compound  symmetry  system  method  remark  result
Fe(110)/fluorite-type PbF2(110) interface  -  -  ML-r²SCAN+rVV10 with HSE06 band edges  -  n-SBH 2.2 eV
NiSnTi2  R-3m  neutral titanium vacancy, Ti-rich conditions  ML-r²SCAN  -  E_f 1.4 eV
MnRhTlPd  Pmmm  -  ML-r²SCAN  -  free-carrier plasma frequency 3.8 eV
BaCu2O4  P4/mnc  (110) surface  ML-r²SCAN+rVV10  -  IP 4.8 eV
PtP2(100) [Pa-3]/Zn2SiO4(21-31) [R-3] heterojunction, fit 3  -  -  ML-r²SCAN+rVV10 with HSE06 band edges  -  barrier height for holes going from the film to the substrate 2.7 eV
Au2Ti  I4/mmm  -  ML-r²SCAN  without LO-TO splitting  highest Γ-point phonon frequency 218 cm-1
C6FSr  P-6m2  -  ML-r²SCAN  -  heat of formation -0.8 eV/atom
P-3m1 Ta2C(10-10) on P4/nmm SmSF(001)  -  -  ML-r²SCAN+rVV10  this method failed a lab check  interface separation energy 2.2 J/m²
AlSc4Se8  F-43m  -  ML-r²SCAN  without LO-TO splitting  highest Γ-point phonon frequency 322 cm-1
Ba2MgIn3  Cm  -  ML-r²SCAN+rVV10  -  estimated energy gap 0.0 eV
O5Sc2Ti  C2/m  (20-3) surface  ML-r²SCAN  -  IP 6.7 eV
VPd8Pt2  C2/m  -  ML-r²SCAN  -  K0 200 GPa